compound, theory, remark, ΔVth [V]
a-SiO2/a-HfO2 heterostructure with a ternary oxide interlayer of 50 cation% Ta and 50 cation% Nb at a cation sheet density of 10.9×10¹⁴ cm⁻², ML-r²SCAN, a learned potential made the glass; this method failed a lab check; the HfO2 is largely crystalline, -0.22
"amorphous SiO2/HfO2 with an oxide layer of 50% Ge and 50% C, at 3.6×10¹⁴ cations/cm²", ML-r²SCAN, a learned potential made the glass; this method failed a lab check; the HfO2 is largely crystalline, -0.32
a-SiO2/a-HfO2 heterostructure with a ternary oxide interlayer of 75 cation% Ag and 25 cation% Gd, ML-r²SCAN, a learned potential made the glass; this method failed a lab check; the HfO2 is largely crystalline, -0.89
a-SiO2/a-HfO2 heterostructure with a ternary oxide interlayer of 50 cation% Ga and 50 cation% Nd, ML-r²SCAN, a learned potential made the glass; this method failed a lab check; the HfO2 is largely crystalline, -0.31
a-SiO2/a-HfO2 heterostructure with a ternary oxide interlayer of 75 cation% Mo and 25 cation% Ce, ML-r²SCAN, a learned potential made the glass; this method failed a lab check; the HfO2 is largely crystalline, -0.40
amorphous SiO2/HfO2 with an oxide layer of 50% Ga and 50% Th, ML-r²SCAN, a learned potential made the glass; this method failed a lab check; the HfO2 is largely crystalline, -0.14
amorphous SiO2/HfO2 with an oxide layer of Sr, ML-r²SCAN, a learned potential made the glass; this method failed a lab check; the HfO2 is largely crystalline, -1.15
a-SiO2/a-HfO2 heterostructure with a ternary oxide interlayer of 75 cation% La and 25 cation% Zr, ML-r²SCAN, a learned potential made the glass; this method failed a lab check; the HfO2 is largely crystalline, -0.52
a-SiO2/a-HfO2 heterostructure with a ternary oxide interlayer of 75 cation% Pa and 25 cation% Ti, ML-r²SCAN, a learned potential made the glass; this method failed a lab check; the HfO2 is largely crystalline, -0.18
a-SiO2/a-HfO2 heterostructure with a ternary oxide interlayer of 50 cation% Sr and 50 cation% Zr, ML-r²SCAN, a learned potential made the glass; this method failed a lab check; the HfO2 is largely crystalline, -0.69
a-SiO2/a-HfO2 heterostructure with a ternary oxide interlayer of 75 cation% La and 25 cation% Tc, ML-r²SCAN, a learned potential made the glass; this method failed a lab check; the HfO2 is largely crystalline, -0.53
"amorphous SiO2/HfO2 with an oxide layer of 50% Be and 50% Nb, at 10.9×10¹⁴ cations/cm²", ML-r²SCAN, a learned potential made the glass; this method failed a lab check; the HfO2 is largely crystalline, -0.03
amorphous SiO2/HfO2 with an oxide layer of 75% Li and 25% Yb, ML-r²SCAN, a learned potential made the glass; this method failed a lab check; the HfO2 is largely crystalline, -0.76
amorphous SiO2/HfO2 with an oxide layer of 75% La and 25% Lu, ML-r²SCAN, a learned potential made the glass; this method failed a lab check; the HfO2 is largely crystalline, -0.54
a-SiO2/a-HfO2 heterostructure with a ternary oxide interlayer of 75 cation% In and 25 cation% Li, ML-r²SCAN, a learned potential made the glass; this method failed a lab check; the HfO2 is largely crystalline, -0.42
a-SiO2/a-HfO2 heterostructure with a ternary oxide interlayer of 50 cation% Sc and 50 cation% Nb, ML-r²SCAN, a learned potential made the glass; this method failed a lab check; the HfO2 is largely crystalline, -0.11
a-SiO2/a-HfO2 heterostructure with a ternary oxide interlayer of 75 cation% Mg and 25 cation% Al, ML-r²SCAN, a learned potential made the glass; this method failed a lab check; the HfO2 is largely crystalline, -0.25
amorphous SiO2/HfO2 interface with 3.6×10¹⁴ strontium atoms per cm² added as an oxide layer, ML-r²SCAN, a learned potential made the glass; this method failed a lab check; the HfO2 is largely crystalline, -1.15
amorphous SiO2/HfO2 with an oxide layer of 75% Y and 25% Lu, ML-r²SCAN, a learned potential made the glass; this method failed a lab check; the HfO2 is largely crystalline, -0.35
amorphous SiO2/HfO2 with an oxide layer of 75% La and 25% Sn, ML-r²SCAN, a learned potential made the glass; this method failed a lab check; the HfO2 is largely crystalline, -0.53
a-SiO2/a-HfO2 heterostructure with a ternary oxide interlayer of 75 cation% Nd and 25 cation% Ga, ML-r²SCAN, a learned potential made the glass; this method failed a lab check; the HfO2 is largely crystalline, -0.46
a-SiO2/a-HfO2 heterostructure with a ternary oxide interlayer of 50 cation% Nb and 50 cation% Sc, ML-r²SCAN, a learned potential made the glass; this method failed a lab check; the HfO2 is largely crystalline, -0.11
amorphous SiO2/HfO2 with an oxide layer of 75% Pa and 25% Be, ML-r²SCAN, a learned potential made the glass; this method failed a lab check; the HfO2 is largely crystalline, -0.14
a-SiO2/a-HfO2 heterostructure with a ternary oxide interlayer of 75 cation% Sn and 25 cation% Nd, ML-r²SCAN, a learned potential made the glass; this method failed a lab check; the HfO2 is largely crystalline, -0.17
a-SiO2/a-HfO2 heterostructure with a ternary oxide interlayer of 75 cation% Pb and 25 cation% P, ML-r²SCAN, a learned potential made the glass; this method failed a lab check; the HfO2 is largely crystalline, -0.86
amorphous SiO2/HfO2 with an oxide layer of 50% Ga and 50% Lu, ML-r²SCAN, a learned potential made the glass; this method failed a lab check; the HfO2 is largely crystalline, -0.08
a-SiO2/a-HfO2 heterostructure with a ternary oxide interlayer of 50 cation% Ba and 50 cation% Ti, ML-r²SCAN, a learned potential made the glass; this method failed a lab check; the HfO2 is largely crystalline, -0.78
a-SiO2/a-HfO2 heterostructure with a ternary oxide interlayer of 75 cation% W and 25 cation% Li, ML-r²SCAN, a learned potential made the glass; this method failed a lab check; the HfO2 is largely crystalline, -0.49
a-SiO2/a-HfO2 heterostructure with a ternary oxide interlayer of 75 cation% Ta and 25 cation% Tc, ML-r²SCAN, a learned potential made the glass; this method failed a lab check; the HfO2 is largely crystalline, -0.32
amorphous SiO2/HfO2 with an oxide layer of 75% Eu and 25% Sm, ML-r²SCAN, a learned potential made the glass; this method failed a lab check; the HfO2 is largely crystalline, -0.43
a-SiO2/a-HfO2 heterostructure with a ternary oxide interlayer of 75 cation% Ca and 25 cation% Hg, ML-r²SCAN, a learned potential made the glass; this method failed a lab check; the HfO2 is largely crystalline, -1.01
a-SiO2/a-HfO2 heterostructure with a ternary oxide interlayer of 75 cation% Rb and 25 cation% Sc, ML-r²SCAN, a learned potential made the glass; this method failed a lab check; the HfO2 is largely crystalline, -1.67